Estimates, from a fitted model

For each compound: ML-estimated polycrystalline shear modulus [GPa]; ML-estimated bulk modulus [GPa]; ML-estimated melting point [K]; ML-estimated linear thermal expansion coefficient [ppm/K]; ML-estimated Debye θ [K]
Mg$_{0.01}$Sn$_{0.99}$: 18.2 50 488 17.7 197
Cr0.67Sb1.33Te3: 19.0 35 885 16.1 168
Yb2CaAl2O7 (space group I4/mmm): 103 180 2144 8.9 573
ZnB2O4 (space group Fd-3m): 103 200 1618 5.9 785
Gd1 Mn3: 46.8 70 1429 16.4 293
Fe3 W1 (space group I4/mmm, tetragonal): 115 220 1785 8.6 432
Mo8 Nb3 Pd3 Ti3: 77 220 1836 7.6 342
LaRh5: 71 160 1994 8.6 316